crystal & symmetry & case & method & remark & result \\
\hline
MoS$_{2}$ monolayer/VN(100) & - & - & ML-r²SCAN+rVV10 & - & unrelaxed W$_{sep}$ 0.68 J/m^2 \\
La$_{8}$PdO$_{7}$F$_{13}$ (10$\bar{1}$2) & No. 143 & from the bulk band edges & ML-DFT-HSE06 & - & ionization energy 6.33 eV \\
rhombohedral Sb$_{2}$Te$_{2}$Se(0001) covered by orthorhombic BaCl$_{2}$(001) & - & - & ML-r²SCAN+rVV10 & this method failed a lab check & ideal work of separation 0.25 J/m^2 \\
amorphous Si89Ni11 oxynitride with 35% N & - & - & ML-r²SCAN+rVV10 & a learned potential made the glass & ρ 2.76 g/cc \\